Estimates for ideal, clean interfaces

P4/mmm TiAlN2(110) [rock salt (100)] on Pnma CuSbS2(001)
functional: ML-predicted r²SCAN+rVV10
remark: this method failed a lab check: work of separation
work of separation: 1.1 J/m²

I4/mmm SrGa4 (103)/Pm-3m TmAu (111) interface
functional: ML-predicted r²SCAN+rVV10
work of separation: 2.1 J/m²

Im-3m Na (100)/R-3m PdCoO2 (01-12) interface
functional: ML-predicted r²SCAN+rVV10
work of separation: 1.4 J/m²

P42/mnm RuO2 (110)/Fm-3m SnF3 (100) interface
functional: ML-predicted r²SCAN+rVV10
remark: this method failed a lab check: work of separation
work of separation: 0.9 J/m²

R-3m CaCN2(01-12) on R-3 ZnSnF6(01-12)
functional: ML-predicted r²SCAN+rVV10
work of separation: 0.7 J/m²

P42/mnm ZnSb2O6 (100)/Pm-3m RbCaF3 (100) interface
functional: ML-predicted r²SCAN+rVV10
work of separation: 0.8 J/m²

P-62m Pt2Ge (10-11)/P63mc ZnO (10-10) interface
functional: ML-predicted r²SCAN+rVV10
remark: this method failed a lab check: work of separation
work of separation: 1.7 J/m²

Pm-3m YPt3 (110)/Pca21 PtGeSe (010) interface
functional: ML-predicted r²SCAN+rVV10
remark: this method failed a lab check: work of separation
work of separation: 2.3 J/m²

Im-3m Cr(111) on P4/nmm InBi(001)
functional: ML-predicted r²SCAN+rVV10
work of separation: 2.1 J/m²

Ce(111) on Si-ended CoSi(111) (FeSi structure)
functional: ML-predicted r²SCAN+rVV10
remark: this method has passed no lab check, and failed one on pairs that react
work of separation: 3.6 J/m²

I4/mmm NbPd3 (001)/I41/amd YSi2 (001) interface
functional: ML-predicted r²SCAN+rVV10
work of separation: 5 J/m²

Fm-3m Al (100)/Fd-3m Si (100) interface
functional: ML-predicted r²SCAN+rVV10
remark: this method failed a lab check: work of separation
work of separation: 2.6 J/m²

P3221 SiO2 (10-10)/I-42d CaGeN2 (100) interface
functional: ML-predicted r²SCAN+rVV10
work of separation: 3.7 J/m²

Ca(001) on PtSi(111) (MnP structure)
functional: ML-predicted r²SCAN+rVV10
remark: this method has passed no lab check, and failed one on pairs that react
work of separation: 2.3 J/m²

R-3c Al2O3 (01-12)/Fm-3m Ar (110) interface
functional: ML-predicted r²SCAN+rVV10
work of separation: 0.2 J/m²

Be (0001) on MgB2 (10−11)
functional: ML-predicted r²SCAN+rVV10
remark: this method has passed no lab check, and failed one on pairs that react
work of separation: 2.6 J/m²

I4/mmm Rb2HgO2 (001)/Fd-3m CoAl2O4 (100) interface
functional: ML-predicted r²SCAN+rVV10
work of separation: 1 J/m²

Fm-3m Au (110)/Pm-3m HoTl (110) interface
functional: ML-predicted r²SCAN+rVV10
work of separation: 2.8 J/m²

Pnma PdGe(101) on P6/mmm ThNi2(0001)
functional: ML-predicted r²SCAN+rVV10
work of separation: 3.5 J/m²

I-4 ZnAl2Se4 (100)/Pm-3m SrTiO3 (100) interface
functional: ML-predicted r²SCAN+rVV10
work of separation: 0.4 J/m²

Rh (001) on KBr (001)
functional: ML-predicted r²SCAN+rVV10
remark: this method failed a lab check: a work of adhesion's change between two substrates
work of separation: 0.6 J/m²

P42/mnm V8N (100)/I4/mcm BaTe2 (100) interface
functional: ML-predicted r²SCAN+rVV10
remark: this method failed a lab check: work of separation
work of separation: 2.5 J/m²

I41md TaAs (001)/P6/mmm ZrB2 (11-20) interface
functional: ML-predicted r²SCAN+rVV10
work of separation: 5.1 J/m²

I41md NbAs (001)/Cmcm V2B3 (010) interface
functional: ML-predicted r²SCAN+rVV10
work of separation: 4.6 J/m²